Surrogate-model predictions

- rock-salt ThP (100) covered by cubic ScAl3 (111): ML-predicted r²SCAN+rVV10 work of separation 1.53 J/m²
- tetragonal Ca2ZnN2 (001) covered by c-BN (100): ML-predicted r²SCAN+rVV10 work of separation 4.99 J/m²
- orthorhombic YGe (111) covered by bcc Li (110): ML-predicted r²SCAN+rVV10 work of separation 1.35 J/m²
- cubic Cu3TaS4 (100) covered by rock-salt KF (100): ML-predicted r²SCAN+rVV10 work of separation 0.61 J/m²
- C2/m Al2O3(100) on P21/c Pb2O3(10-1): ML-predicted r²SCAN+rVV10 work of separation 0.96 J/m²
- P63/mmc NbSe2(0001) on Pnma NiGe(001): ML-predicted r²SCAN+rVV10 work of separation 1.2 J/m²
- Pnma ZrPtGe(001) on R-3m NaErS2(10-14): ML-predicted r²SCAN+rVV10 (remark: this method failed a lab check: work of separation) work of separation 1.14 J/m²
- W (110)/Ti-ended Ti2GaC (0001) (211 MAX structure) interface: ML-predicted r²SCAN+rVV10 (remark: this method has passed no lab check, and failed one on pairs that react) work of separation 5.72 J/m²